Estimates for ideal, clean interfaces

Calculations on a tetragonal TaMoN(001)/rhombohedral LiPb(11-20) stack with surrogate r²SCAN+rVV10 yield a work of separation W_sep of 1.11 J m⁻².
Calculations on Pm-3m CoGa(110) on Pnma SrY2O4(001) with surrogate r²SCAN+rVV10 (remark: this method failed a lab check: work of separation) yield a work of separation W_sep of 1.07 J m⁻².
Calculations on a rhombohedral CaPdF6(10-11)/cubic carbon(100) stack with surrogate r²SCAN+rVV10 yield a work of separation W_sep of 0.55 J m⁻².
Calculations on a cubic Laves phase YNi2(111)/cubic praseodymium hexaboride (111) stack with surrogate r²SCAN+rVV10 yield a work of separation W_sep of 2.64 J m⁻².
With surrogate r²SCAN+rVV10, we obtain for a δ-Ni2Si(001)/rhombohedral LiPb(11-20) stack a work of separation W_sep of 2.3 J m⁻².
With surrogate r²SCAN+rVV10, we obtain for a hexagonal tungsten carbide (11-20)/trigonal zirconium diselenide (0001) stack (remark: this method failed a lab check: work of separation) a work of separation W_sep of 1.07 J m⁻².
Calculations on the tin(100)/Ta-ended tungsten carbide-type tantalum nitride (10−12) interface with surrogate r²SCAN+rVV10 (remark: this method has passed no lab check, and failed one on pairs that react) yield a work of separation W_sep of 2.99 J m⁻².
With surrogate r²SCAN+rVV10, we obtain for a tetragonal MnIr(101)/orthorhombic phosphorus(010) stack (remark: this method failed a lab check: work of separation) a work of separation W_sep of 2.04 J m⁻².
With surrogate r²SCAN+rVV10, we obtain for a hexagonal gallium nitride (10-10)/cubic potassium chloride (100) stack a work of separation W_sep of 0.42 J m⁻².
Calculations on a monoclinic Ta2Se3(10-1)/cubic TiIr3(100) stack with surrogate r²SCAN+rVV10 yield a work of separation W_sep of 2.08 J m⁻².
Calculations on an orthorhombic nickel monosilicide (001)/rhombohedral PdCoO2(01-15) stack with surrogate r²SCAN+rVV10 yield a work of separation W_sep of 3.36 J m⁻².
Calculations on R-3m Y2C(0001) on I4/mcm CoSn2(101) with surrogate r²SCAN+rVV10 yield a work of separation W_sep of 2.48 J m⁻².
With surrogate r²SCAN+rVV10, we obtain for P63/mcm Hf5Ge3(10-10) on I-42m V3S(100) a work of separation W_sep of 3.95 J m⁻².
With surrogate r²SCAN+rVV10, we obtain for a tetragonal tetrapalladium sulfide (100)/tetragonal InGaP2(100) [zincblende (110)] stack (remark: this method failed a lab check: work of separation) a work of separation W_sep of 2.45 J m⁻².
With surrogate r²SCAN+rVV10, we obtain for an α-Al(100)/cubic zinc diselenide (100) stack (remark: this method failed a lab check: work of separation) a work of separation W_sep of 1.7 J m⁻².
With surrogate r²SCAN+rVV10, we obtain for a hexagonal ZrNi3(10-10)/trigonal dititanium oxide (0001) stack a work of separation W_sep of 5.24 J m⁻².
Calculations on a tetragonal InGaAs2(100) [zincblende (110)]/tetragonal cadmium silicon arsenide (101) stack with surrogate r²SCAN+rVV10 yield a work of separation W_sep of 0.66 J m⁻².
Calculations on a 413 MAX phase AlTi4N3(0001)/cubic copper niobium sulfide (110) stack with surrogate r²SCAN+rVV10 (remark: this method failed a lab check: work of separation) yield a work of separation W_sep of 2.91 J m⁻².
With surrogate r²SCAN+rVV10, we obtain for a hexagonal Mo2GaC(0001)/orthorhombic tantalum(V) nitride (001) stack (remark: this method failed a lab check: work of separation) a work of separation W_sep of 3.72 J m⁻².
With surrogate r²SCAN+rVV10, we obtain for Pm-3m TbZn(100) on I-42d SiO2(100) (remark: this method failed a lab check: work of separation) a work of separation W_sep of 3.1 J m⁻².
With surrogate r²SCAN+rVV10, we obtain for a tetragonal strontium disulfide (112)/NaCl-type lutetium nitride (100) stack a work of separation W_sep of 0.77 J m⁻².
Calculations on a rhombohedral copper indium oxide (01-12)/orthorhombic strontium zinc oxide (001) stack with surrogate r²SCAN+rVV10 yield a work of separation W_sep of 2.38 J m⁻².
With surrogate r²SCAN+rVV10, we obtain for a rutile ruthenium dioxide (101)/cubic scandium trialuminide (110) stack a work of separation W_sep of 3.94 J m⁻².
Calculations on a bcc lithium(100)/monoclinic molybdenum dioxide (010) stack with surrogate r²SCAN+rVV10 yield a work of separation W_sep of 2.15 J m⁻².
Calculations on Y(0001) on MgCO3(10−14) (calcite structure) with surrogate r²SCAN+rVV10 (remark: this method failed a lab check: a work of adhesion's change between two substrates) yield a work of separation W_sep of 0.82 J m⁻².
Calculations on Pm-3m PrHg(110) on R-3m Bi2Te3(0001) with surrogate r²SCAN+rVV10 (remark: this method failed a lab check: work of separation) yield a work of separation W_sep of 1.23 J m⁻².
With surrogate r²SCAN+rVV10, we obtain for a L12 trinickel silicide (100)/antifluorite dirhodium phosphide (111) stack a work of separation W_sep of 3.63 J m⁻².
With surrogate r²SCAN+rVV10, we obtain for a marcasite-type copper diselenide (010)/rhombohedral sodium nitrate (10-11) stack (remark: this method failed a lab check: work of separation) a work of separation W_sep of 0.21 J m⁻².
With surrogate r²SCAN+rVV10, we obtain for a fcc rhodium(100)/C49 zirconium disilicide (021) stack a work of separation W_sep of 4.99 J m⁻².
With surrogate r²SCAN+rVV10, we obtain for an α-W(110)/cubic NiMnSb(111) stack a work of separation W_sep of 3.97 J m⁻².
With surrogate r²SCAN+rVV10, we obtain for Pm-3m BaNbO3(100) on P4/mmm FePt(100) a work of separation W_sep of 2.79 J m⁻².
With surrogate r²SCAN+rVV10, we obtain for P-6m2 ZrTe(10-10) on Im-3m Mo(110) a work of separation W_sep of 1.96 J m⁻².